Estimates for ideal, clean interfaces

{"formula": "orthorhombic Ag2BaSnSe4 (010)/rhombohedral InSe (0001) junction", "xc": "ML-predicted r2SCAN+rVV10", "interfacial work of separation [J m-2]": 0.22}
{"formula": "Be(0001) on ZrSiO4(100) (zircon structure)", "xc": "ML-predicted r2SCAN+rVV10", "remark": "this method failed a lab check: a work of adhesion's change between two substrates", "interfacial work of separation [J m-2]": 0.82}
{"formula": "MoSi2-type TaNi2 (001)/trigonal Ag2BaS2 (0001) junction", "xc": "ML-predicted r2SCAN+rVV10", "remark": "this method failed a lab check: work of separation", "interfacial work of separation [J m-2]": 1.92}
{"formula": "tetragonal SrGa4 (112)/cubic TlBr (100) junction", "xc": "ML-predicted r2SCAN+rVV10", "remark": "this method failed a lab check: work of separation", "interfacial work of separation [J m-2]": 0.36}
{"formula": "Na (110) on HfSi (111) (FeB type)", "xc": "ML-predicted r2SCAN+rVV10", "remark": "this method has passed no lab check, and failed one on pairs that react", "interfacial work of separation [J m-2]": 1.12}
{"formula": "hexagonal Ru7B3 (10-10)/bcc Mo (110) junction", "xc": "ML-predicted r2SCAN+rVV10", "interfacial work of separation [J m-2]": 5.4}
{"formula": "cubic MgSe (100)/rhombohedral BiI3 (0001) junction", "xc": "ML-predicted r2SCAN+rVV10", "interfacial work of separation [J m-2]": 0.24}
{"formula": "Im-3m V(110) on Pmc21 ScAlN2(110) [wurtzite (10-10)]", "xc": "ML-predicted r2SCAN+rVV10", "remark": "this method failed a lab check: work of separation", "interfacial work of separation [J m-2]": 2.78}
{"formula": "P4/nmm BiOI(001) on Pm-3m CsBr(110)", "xc": "ML-predicted r2SCAN+rVV10", "interfacial work of separation [J m-2]": 0.22}
{"formula": "orthorhombic Y3Ge5 (011)/cubic TaIr3 (100) junction", "xc": "ML-predicted r2SCAN+rVV10", "interfacial work of separation [J m-2]": 4.54}
{"formula": "β-BaB2O4 (11-20)/rhombohedral RbNdS2 (0001) junction", "xc": "ML-predicted r2SCAN+rVV10", "interfacial work of separation [J m-2]": 0.63}
{"formula": "bcc Nb (110)/cubic AgBr (111) junction", "xc": "ML-predicted r2SCAN+rVV10", "remark": "this method failed a lab check: work of separation", "interfacial work of separation [J m-2]": 2.07}